Estimated by a model fitted to DFT

Within ML-estimated HSE06, the Pd_Si substitutional defect and Na at an interstitial site on neighbouring sites in silicon is found to have a binding energy (attraction positive) for Pd_Si(-1) + Na_i(+1) → Pd_Si–Na_i(0) of 0.57 eV.

A single Te atom replacing Ge next to Te substituting for Ge in diamond-cubic Ge was studied in surrogate HSE06, where its binding energy (positive if they attract) (Te_Ge(+2) + Te_Ge(+2) + 2 e⁻ → Te_Ge–Te_Ge(+2)) equals -0.13 eV.

Within ML-estimated HSE06, In on Hf's site next to interstitial Cu in polar orthorhombic HfO2 is found to have a binding energy for E_F pinned at the conduction band's bottom of 0.15 eV.